Estimated by a model fitted to DFT

When the interface between Al(111) and N-terminated TaN(11−21) (ε-TaN structure) is calculated with ML-r2SCAN+rVV10 (remark: this method has passed no lab check, and failed one on pairs that react), the work of separation is 2.4 J/m2.

When Cmcm Zr3AlN(010) on Fm-3m K2S(111) is calculated with ML-r2SCAN+rVV10 (remark: this method failed a lab check: work of separation), the work of separation is 0.8 J/m2.

When Pd3Sn(111) (Pm-3m) covered by TaS2(0001) (P6_3/mmc) is calculated with ML-r2SCAN+rVV10, the work of separation is 1.4 J/m2.

We ran ML-r2SCAN+rVV10 on BaF2(111) (Fm-3m) covered by Y3Ge4(001) (Cmcm) (remark: this method failed a lab check: work of separation) and found that its work of separation is 1 J/m2.

We ran ML-r2SCAN+rVV10 on GeSe(100) (Pnma) covered by NbN(10-10) (P-6m2) (remark: this method failed a lab check: work of separation) and found that its work of separation is 0.6 J/m2.

We ran ML-r2SCAN+rVV10 on Nb5Se4(100) (I4/m) covered by ThIr5(10-10) (P6/mmm) and found that its work of separation is 1.9 J/m2.

When RuAl(110) (Pm-3m) covered by Pd3S(001) (Cmcm) is calculated with ML-r2SCAN+rVV10, the work of separation is 3.4 J/m2.

When V2AlC(0001) (P6_3/mmc) covered by CuAu(001) (P4/mmm) is calculated with ML-r2SCAN+rVV10, the work of separation is 4.1 J/m2.

When RuAl(100) (Pm-3m) covered by Ti3AlC(100) (Pm-3m) is calculated with ML-r2SCAN+rVV10, the work of separation is 7.3 J/m2.

When TlBiS2(10-11) (R-3m) covered by K2PdCl4(111) (P4/mmm) is calculated with ML-r2SCAN+rVV10, the work of separation is 0.4 J/m2.

When Ru(10-10) (P6_3/mmc) covered by Co(0001) (P6_3/mmc) is calculated with ML-r2SCAN+rVV10, the work of separation is 4.9 J/m2.

We ran ML-r2SCAN+rVV10 on RbDyO2(10-11) (R-3m) covered by Pt3Te4(0001) (R-3m) (remark: this method failed a lab check: work of separation) and found that its work of separation is 0.4 J/m2.

We ran ML-r2SCAN+rVV10 on Ti3Se4(10-10) (P6_3/m) covered by Fe3Al2Si4(010) (Cmcm) and found that its work of separation is 2.4 J/m2.

We ran ML-r2SCAN+rVV10 on InAs(100) (F-43m) covered by SrPd2(100) (Fd-3m) (remark: this method failed a lab check: work of separation) and found that its work of separation is 2.1 J/m2.

When Fdd2 Y3Ge5(001) on R-3m Ti8C5(01-12) is calculated with ML-r2SCAN+rVV10, the work of separation is 2.4 J/m2.

When CaPdF6(01-12) (R-3) covered by AlGaN2(100) (Pmc2_1) [wurtzite (11-20)] is calculated with ML-r2SCAN+rVV10, the work of separation is 2.6 J/m2.

We ran ML-r2SCAN+rVV10 on Ti3O(10-10) (P-31c) covered by ScB12(111) (Fm-3m) and found that its work of separation is 5.4 J/m2.

When P63/m Nb3S4(11-20) on Fd-3m C(111) is calculated with ML-r2SCAN+rVV10 (remark: this method failed a lab check: work of separation), the work of separation is 2.4 J/m2.

We ran ML-r2SCAN+rVV10 on Zr2InN(0001) (P6_3/mmc) covered by ZrSi(111) (Cmcm) and found that its work of separation is 3.3 J/m2.

When Al2O3(100) (C2/m) covered by Ba2MgWO6(100) (Fm-3m) is calculated with ML-r2SCAN+rVV10, the work of separation is 1.9 J/m2.

When Ba2ZnN2(101) (I4/mmm) covered by BiSe2(10-1) (C2/m) is calculated with ML-r2SCAN+rVV10, the work of separation is 1.3 J/m2.

We ran ML-r2SCAN+rVV10 on Ru(0001) on ZrSi2(001) (C49 structure) (remark: this method has passed no lab check, and failed one on pairs that react) and found that its work of separation is 4.3 J/m2.

When YPt2(100) (Fd-3m) covered by Cr5B3(101) (I4/mcm) is calculated with ML-r2SCAN+rVV10, the work of separation is 4 J/m2.

When the interface between Tl(0001) and TaN(10−10) (tungsten carbide structure) is calculated with ML-r2SCAN+rVV10 (remark: this method has passed no lab check, and failed one on pairs that react), the work of separation is 1 J/m2.

We ran ML-r2SCAN+rVV10 on Fd-3m ZnGa2O4(100) on I-42d MgSiAs2(101) and found that its work of separation is 1.7 J/m2.

When Co2Si(100) (Pnma) covered by Ag(111) (Fm-3m) is calculated with ML-r2SCAN+rVV10, the work of separation is 2.5 J/m2.

When Sb2S3(100) (Pnma) covered by ScSe(100) (Fm-3m) is calculated with ML-r2SCAN+rVV10 (remark: this method failed a lab check: work of separation), the work of separation is 0.9 J/m2.

When Ca4Sb2O(001) (I4/mmm) covered by Ag3PS4(100) (Pmn2_1) is calculated with ML-r2SCAN+rVV10, the work of separation is 0.9 J/m2.

When Na(110) (Im-3m) covered by ZrN(100) (Fm-3m) is calculated with ML-r2SCAN+rVV10, the work of separation is 0.6 J/m2.

When AlTi4N3(0001) (P6_3/mmc) covered by ZrRu(111) (Pm-3m) is calculated with ML-r2SCAN+rVV10, the work of separation is 4.7 J/m2.

We ran ML-r2SCAN+rVV10 on Ca3PN(100) (Pm-3m) covered by Au(100) (Fm-3m) (remark: this method failed a lab check: work of separation) and found that its work of separation is 1.8 J/m2.

We ran ML-r2SCAN+rVV10 on ZrTe(10-10) (P-6m2) covered by Au(111) (Fm-3m) and found that its work of separation is 0.9 J/m2.